All results below come from a machine-learned surrogate that estimates what the named method would give; none is a calculation or measurement. Some random noise has been added.

With ML-estimated r2SCAN, the segregation energy (dopant energy at the best interface site minus that inside the semiconductor) for one nitrogen atom in an interstitial position at the junction of titanium disilicide and SiGe(110) (remark: an idealized interface) is about -2.2 eV.
[ML-estimated r2SCAN] The segregation energy (energy change on moving the dopant from inside the semiconductor to its most stable interface site) for substitutional indium on the Ge site at the interface of hafnium on germanium(100) (remark: an idealized interface) is -1.0 eV.
ML-estimated r2SCAN puts the solute segregation energy (energy with the dopant at its preferred interface site less that with it in the semiconductor) for the B_i defect at the interface of Hf3Si2 (U3Si2 type) on silicon(111) (remark: an idealized interface) at -3.8 eV.
Using ML-estimated r2SCAN, we find that the segregation energy (negative when the best interface site is more stable than a site inside the semiconductor) for the B_Ge substitutional defect at the junction of LaIr2 (relaxed from COD 2310884) and germanium(100) (remark: an idealized interface) is -0.62 eV.
Our ML-estimated HSE06 estimate of the pairing energy (neutral defects, > 0 is attractive) for the complex formed by Mn at an interstitial site and a substitutional Si impurity at the S site in 2H-tungsten disulfide is 2.63 eV.
The ML-estimated HSE06 prediction for the binding energy of the complex for neutral defects (positive if bound) of a defect pair of Au at an interstitial site and an As substitutional on N in β-trisilicon tetranitride (P63/m) is about 0.69 eV.
The ML-estimated HSE06 result for the E_bind (neutral defects, energy released on pairing) of Ca on Ga's site next to interstitial Fe in β-Ga2O3 (C2/m) is 4.04 eV.
ML-estimated HSE06 predicts the Eb for neutral defects (energy cost of separating the pair) for a vanadium interstitial paired with substitutional Cu in Si-I to be 2.61 eV.
According to ML-estimated HSE06, the binding energy (positive if they attract) (between neutral defects) for a complex of nitrogen at the sulfur position and palladium at the zinc position (NS–PdZn) in zinc-blende ZnS (F-43m) equals 3.0 eV.
Modelling Sn incorporated on the Hf sublattice adjacent to a W interstitial defect in monoclinic HfO2 (P21/c, No. 14) with ML-estimated HSE06, one finds that the E_bind (neutral pair from neutral constituents, energy cost of separating the pair) is about 1.5 eV.
The entry for interstitial titanium attached to a vacancy whose nearest neighbours include four B in diamond-cubic Ge (Fd-3m) records the ML-estimated HSE06 interstitial binding energy (relative to the existing neutral cluster and a distant neutral interstitial, positive if bound) as 4.4 eV.
